The numbers that follow are not calculations or measurements: all are machine-learned estimates of what the specified method would give. Some random noise has been added.

Note that the estimated r2SCAN relaxed work of separation (impurity left on the energetically preferred surface) for the W(110)/TaN(110) (rock salt structure) boundary decorated with 3.7e14 atoms/cm² of S (remark: not checked against measurements) is about 1.85 J/m2.
Question: For Ni(001) deposited over 4.6e14 atoms/cm² of H on HfO2(-111) (baddeleyite structure) (remark: not checked against measurements), what is the relaxed separation energy per unit area in estimated r2SCAN? Answer: about 1.0 J/m².
In estimated HSE06, the binding energy (energy released when two neutral defects form a neutral pair) associated with Nb occupying one Si site next to Al on the Si sublattice in Si is 1.22 eV.
Modelling the Au(001)-on-SiO2(101) (α-cristobalite structure) interface carrying H at 8.2 atoms per nm² (remark: this method failed a lab check: a work of adhesion's change between two substrates) with estimated r2SCAN+rVV10, one finds that the relaxed work of adhesion is 0.3 J/m².
Note that the estimated HSE06 pair binding energy for the Fe_i defect immediately neighbouring interstitial Li in quartz-type GeO2 (remark: all defects neutral) is 0.6 eV.
In this work, the work of adhesion (energy per area to part the interface into relaxed surfaces, leaving the impurity where the energy is lower) for fluorite-type ThO2(111) covered first with H at 9.2 atoms per nm² and then with W(110) (remark: this method failed a lab check: a work of adhesion's change between two substrates) at the estimated r2SCAN+rVV10 level is 0.9 J/m².
Checked the estimated r2SCAN work of separation (relaxed separated slabs minus the joined interface, per unit area, with the impurity on its preferred side) for Sr(111) in contact with N-ended Ta2N(-12-11) (ε-Fe2N structure) across an interface containing B impurities at 5.9e14 cm⁻² (remark: not checked against measurements) and got about 2.2 J/m2.
Entry for germanium containing an extra O atom between lattice sites and one Mg atom in place of a host Ge atom as nearest neighbours: estimated HSE06 pair binding energy (neutral charge states, negative if unbound) = 1.2 eV.
Result for the C_Si substitutional defect at the interface of Si(111) with an overlayer of Ga (remark: an idealized interface), estimated r2SCAN level, best-site segregation energy (interface minus semiconductor interior): about 0.00 eV.
With exchange and correlation described by estimated r2SCAN, the segregation energy (minimum dopant energy over interface sites minus its energy within the semiconductor) for interstitial Ti at the Si(111) face beneath a layer of Cd (remark: an idealized interface) is -0.72 eV.
For the neutral-state binding energy of the 1NN complex of a substitutional H atom with one Ti atom in an interstitial position in silicon, estimated HSE06 yields 2.77 eV.
For reference, the estimated r2SCAN segregation energy per dopant atom for the Hf_i defect at the SiGe(110) face beneath a layer of Cr3Si (A15) (remark: an idealized interface) is -3.3 eV.
Estimated HSE06 puts the neutral-state binding energy for Cd at a site normally held by Ge next to a single Fe interstitial in Ge at 1.42 eV.
The estimated r2SCAN prediction for the segregation energy (final minus initial energy as the dopant leaves the semiconductor interior for the best interface site) of substitutional S on the Si site at the buried interface of Na (bcc)-covered Si(110) (remark: an idealized interface) is -2.69 eV.
The estimated HSE06 interstitial-to-cluster binding energy for a single Cu interstitial trapped by the ZnV cluster in Ge (remark: all defects neutral) is about 3.2 eV.
In the estimated HSE06 description of the Nb-on-Ge substitution immediately neighbouring Se substituting for Ge in SiGe (F-43m), the binding energy (neutral pair relative to its separate neutral parts, positive if bound) is about 0.69 eV.
The table lists the estimated HSE06 neutral binding energy (referenced to the two isolated neutral defects, positive if pairing is favoured) for the nearest-neighbour pair of a vacancy on the Zr sublattice and the Si_Hf substitutional defect in Hf0.5Zr0.5O2 in hafnia's polar orthorhombic form, with Hf and Zr in alternate (001) planes as 0.3 eV.
